These calculated values have been blurred a little, so none is exact

When the C_Si–Na_i pair in low quartz (silicon dioxide) is calculated with approximate HSE06 hybrid DFT (remark: C_Si–Na_i can rearrange into a lower defect), the (1+/2+) level relative to the valence band maximum is -0.11 eV.
When the Mn_Ga–Sn_Ga pair in wurtzite gallium(III) nitride [P63mc, #186] is calculated with approximate HSE06 hybrid DFT, the Eb for Mn_Ga^{1-} + Sn_Ga^{1+} ⇌ (Mn_Ga–Sn_Ga)^{0} (positive means attraction) is 0.16 eV.
We ran approximate r2SCAN meta-GGA on Br migration by the interstitial mechanism in HfO2 [Pca21] (polar orthorhombic, charge +1) and found that its migration energy barrier along the [1 0 0] direction is 0.92 eV.
When the F_C–Ge_Si pair in 4H-carborundum is calculated with approximate HSE06 hybrid DFT, the Eb for Fermi level at the valence band maximum (positive means attraction) is 0.01 eV.
When the Ca_Al–V_Al pair in wurtzite aluminium nitride [P63mc, #186] is calculated with approximate HSE06 hybrid DFT (remark: the host may rearrange around Ca_Al–v_Al(0); the host may rearrange around Ca_Al–v_Al(-1); Ca_Al–v_Al can rearrange into a lower defect), the (1-/0) level relative to the valence band maximum is 1.83 eV.
We ran approximate HSE06 hybrid DFT on the Ge_C–C_i pair in diamond (carbon) and found that its Eb for Ge_C^{0} + C_i^{0} ⇌ (Ge_C–C_i)^{0} (positive means attraction) is 1.43 eV.
When V_Si in elemental silicon-I is calculated with approximate HSE06 hybrid DFT, the (1+/2+) level relative to the valence band maximum is -0.43 eV.
When the Si_Al–Si_Al pair in corundum (aluminium oxide) is calculated with approximate HSE06 hybrid DFT, the Eb for neutral pair from neutral constituents (positive means attraction) is 2.18 eV.